Estimated by a model fitted to DFT

We ran ML-predicted r2SCAN+rVV10 on an AgGaS2 (110) (I-42d)/KErS2 (0001) (R-3m) stack and found that its work of separation is 0.3 J/m².
We ran ML-predicted r2SCAN+rVV10 on a Ta4N5 (001) (I4/m)/NaI (100) (Fm-3m) stack (remark: this method failed a lab check: work of separation) and found that its work of separation is 0.6 J/m².
We ran ML-predicted r2SCAN+rVV10 on a SnSb2Te4 (0001) (R-3m)/LiO (10-10) (P6_3/mmc) stack and found that its work of separation is 0.3 J/m².
When a Sr2Sn (001) (Pnma)/InP (100) (F-43m) stack is calculated with ML-predicted r2SCAN+rVV10, the work of separation is 1.3 J/m².
When Os(0001) on YAlO3(010) (orthorhombic perovskite structure) is calculated with ML-predicted r2SCAN+rVV10 (remark: this method failed a lab check: a work of adhesion's change between two substrates), the work of separation is 2.2 J/m².
When I4/mmm TaNi2(112) on P63/mmc ZrNi3(0001) is calculated with ML-predicted r2SCAN+rVV10, the work of separation is 4.2 J/m².
We ran ML-predicted r2SCAN+rVV10 on an Al (111) (Fm-3m)/ScTaO4 (110) (P2/c) stack (remark: this method failed a lab check: work of separation) and found that its work of separation is 0.8 J/m².
We ran ML-predicted r2SCAN+rVV10 on P4mm BaTiO3(100) on Cmc21 Cs2Se3(010) and found that its work of separation is 0.6 J/m².
We ran ML-predicted r2SCAN+rVV10 on Fd-3m Bi2Sn2O7(110) on Fd-3m C(110) and found that its work of separation is 1.7 J/m².
When I-42m Cu2CdSnTe4(001) on F-43m SiC(100) is calculated with ML-predicted r2SCAN+rVV10, the work of separation is 2.6 J/m².
We ran ML-predicted r2SCAN+rVV10 on a NdTe (100) (Fm-3m)/ZrSe3 (001) (P2_1/m) stack (remark: this method failed a lab check: work of separation) and found that its work of separation is 1 J/m².
We ran ML-predicted r2SCAN+rVV10 on a Pt (111) (Fm-3m)/Mo3Si (100) (Pm-3n) stack and found that its work of separation is 4.9 J/m².